Surrogate-model predictions

We ran ML-predicted r2SCAN+rVV10 on P6₃/mmc BN(0001) grown on P3₁21 GaPO₄(10-10) and found that its work of separation per unit area is 0.2 J/m2.
We ran ML-predicted r2SCAN+rVV10 on Pnnm FeP₂(010) grown on R-3m CsICl₂(01-12) and found that its work of separation per unit area is 0.5 J/m2.
When Im-3m Li(110) grown on Pm-3m YZn(100) is calculated with ML-predicted r2SCAN+rVV10, the work of separation per unit area is 1.7 J/m2.
We ran ML-predicted r2SCAN+rVV10 on P4/nmm TaMoN(001) grown on P6₃/mmc Ti₃SiC₂(10-12) and found that its work of separation per unit area is 2.6 J/m2.
We ran ML-predicted r2SCAN+rVV10 on I4₁/amd MoB(001) grown on R3m BaTiO₃(11-20) (remark: this method failed a lab check: work of separation) and found that its work of separation per unit area is 1.3 J/m2.
We ran ML-predicted r2SCAN+rVV10 on Fm-3m Cu(111) grown on Pm-3m Mg₃NF₃(100) (remark: this method failed a lab check: work of separation) and found that its work of separation per unit area is 1.2 J/m2.
When Pmmn Cu3Al(001) on Pmna PdP2O6(210) is calculated with ML-predicted r2SCAN+rVV10 (remark: this method failed a lab check: work of separation), the work of separation per unit area is 1.9 J/m2.
We ran ML-predicted r2SCAN+rVV10 on Pm-3m HfIr₃(111) grown on R-3m PtCoO₂(0001) and found that its work of separation per unit area is 6.4 J/m2.